Rough figures, taken from calculations and perturbed at random.

In approximate r2SCAN+rVV10, the work of separation associated with Cmcm FeAl6(100) on Pnma Pt2Ge3(100) is about 3.2 J m-2.
Approximate r2SCAN puts the work of separation with slabs frozen at the interface geometry for the Ir3W/a-Al2O3 interface (remark: a learned potential made the glass) at 1.70 J m-2.
What does approximate r2SCAN give for the GB segregation energy at the energetically preferred site of Tl in the Al matrix (T = 450 K)? -1.4 eV.
Property: VBO (Mo0.75W0.25Te2 − WSi2N4); system: a WSi2N4/W0.25Mo0.75Te2 van der Waals heterostructure (remark: this method failed a lab check: barrier for holes); approximate r2SCAN+rVV10 with HSE06 band edges value: 0.8 eV.
[approximate HSE06] The transition level ε(+1/−1) measured from the VBM for a nearest-neighbor V_In–H_i pair in InGaZnO4 (P2/m, ordered arrangement of the alloy atoms) (remark: the host may rearrange around v_In–H_i(+1)) is 0.82 eV.
Approximate r2SCAN+rVV10 with HSE06 band edges predicts the CBO (WTeS − MoS2) for a WTeS/MoS2 van der Waals heterostructure to be 0.03 eV.
Using approximate r2SCAN with HSE06 band edges, we find that the n-SBH for LaB6 in contact with InGaAs2 (110) (remark: this method failed its lab check) is -0.16 eV.
According to approximate HSE06 + SOC (Ansatz), the segregation energy with respect to a bulk site for As in place of Ge in the film of an a-Ti0.50(Si,Ge)0.50-on-Si0.5Ge0.5 contact (site 17 of wide sample 3, coordination 5 Ti + 1 Ge + 3 Si) equals about -1.39 eV.
Modelling P interstitial migration in α-quartz GeO2 (charge state -1) (remark: In r2SCAN a form with the displaced host atom further from the guest, or the host further rearranged, lies up to 0.3 eV below the lowest compact form) with approximate r2SCAN, one finds that the barrier to long-range migration in three dimensions is about 1.87 eV.
We report the approximate HSE06 segregation energy from bulk InP for the Zn-on-Ga or Zn-on-In substitutional defect at the interface of In0.5Ga0.5As on (001) InP (1.43×10¹⁴ cm⁻²) as about -0.17 eV.
Checked the approximate r2SCAN peak energy of the highest guest-atom jump for vacancy-assisted diffusion of substitutional Ag on Ni sites in orthorhombic NiSi and got 1.23 eV.
